A fitted model's guesses for real and hypothetical materials:

When B₅P₂Br₃Cl₃ (P1, #1) is calculated with ML-HSE, the predicted smallest direct band-gap energy E_g,dir is 4.09 eV. When ZrTl₂H₂Pb₃O₉ (Pc, #7) is calculated with ML-r²SCAN, the predicted smallest direct band-gap energy E_g,dir is 2.08 eV. We ran ML-r²SCAN on Au2SnSe2S (Cmc21) and found that its predicted smallest direct band-gap energy E_g,dir is 0.92 eV. We ran ML-HSE on Rb₃Ca₂PaO₆ (C2/m, #12) and found that its predicted smallest direct band-gap energy E_g,dir is 5.21 eV.